tetragonal La2Pt2Zn (I4/m)
functional: ML-r2SCAN meta-GGA
interband ε_2 at 5 eV: 8.04

rhombohedral Zr4Ta2Nb2V3Pd (R-3m)
functional: ML-r2SCAN meta-GGA
interband ε_2 at 5 eV: 10.7

rhombohedral Ti4VCo5Pt2 (R-3m)
functional: ML-r2SCAN meta-GGA
interband ε_2 at 5 eV: 9.5

cubic CaPd2In (Fm-3m)
functional: ML-r2SCAN meta-GGA
interband ε_2 at 5 eV: 5.84

rhombohedral Sc3CrMn8 (R3m)
functional: ML-r2SCAN meta-GGA
interband ε_2 at 5 eV: 8.32

tetragonal SrLa3Al4 (P4/mmm)
functional: ML-r2SCAN meta-GGA
interband ε_2 at 5 eV: 4.19

tetragonal NbVRh2 (P4/mmm)
functional: ML-r2SCAN meta-GGA
interband ε_2 at 5 eV: 12.4

rhombohedral SrMg2Pd2Sn2 (R-3m)
functional: ML-r2SCAN meta-GGA
interband ε_2 at 5 eV: 5.93